formula  symmetry  case  theory  remark  result
calcium lithium cobalt nitride (Ca2LiCoN2)  Pmmm, #47  -  ML-r²SCAN  -  normalized volume derivative of the magnetic moment, (V/M)(dM/dV) 0.38
DyRhNi2 intermetallic  Fm-3m, #225  -  ML-r²SCAN  4f moments left out  magnitude of the spin polarisation of the Fermi-level density of states 63.0 %
DyTa2Fe9 intermetallic  R-3m, #166  -  ML-r²SCAN  4f moments left out  ferromagnetic stabilization energy relative to the lowest competing magnetic order 67 meV per magnetic atom
ordered Sr0.5Ca1.5CuO3  Pnma, #62  -  ML-r²SCAN  -  hole polaron binding energy 180 meV
potassium nickel iridium fluoride (KNiIrF6)  P-31c, #163  -  ML-r2SCAN+U and HSE06  -  ωLO,max 541 cm-1
non-crystalline Ge41Si13Se46  -  -  ML-r2SCAN+rVV10  a learned potential made the glass  mean bond length 2.433 angstrom
In (101) deposited on Ru-ended RuSi (111)  -  -  ML-r2SCAN+rVV10  this method failed a lab check  effective work of adhesion min(W_sep, 2γ_metal) 1.02 J m⁻²
film of ThTe (110) [Pm-3m] on LaTe (100) [Fm-3m]  -  -  ML-r2SCAN+rVV10  -  d_min (film–substrate) 3.18 angstrom
C5H6SeS  P21/c, #14  -  ML-r2SCAN+rVV10 shifted to the HSE06 gap  -  direct absorption onset at α = 10 μm⁻¹ 4.23 eV
barium palladium oxide (Ba4PdO6)  R-3c, #167  -  ML-r²SCAN  -  characteristic Debye temperature Θ 319 K
CrGdO6Se  P-31c, #163  -  ML-r2SCAN+U shifted to the HSE06 gap  -  ordinary refractive index at 589 nm 2.08
Mn5O22SiTi6  P21/c, #14  -  ML-r2SCAN+U and HSE06  -  ionic dielectric constant ε_ion 22.6
nickel lanthanum zinc germanide (NiLaZn2Ge2)  P4mm, #99  -  ML-r²SCAN  -  reflectivity (550 nm) 51.2 %
SnS  Fm-3m  (110) surface, from the bulk band edges  ML-r2SCAN+rVV10  -  EA 3.85 eV
niobium cobalt germanide (NbCo6Ge4)  P-6m2, #187  -  ML-r²SCAN  -  reflectivity (650 nm) 53.7 %
La2RhSn6 intermetallic  Amm2, #38  -  ML-r²SCAN  -  perceptual lightness L* 77.1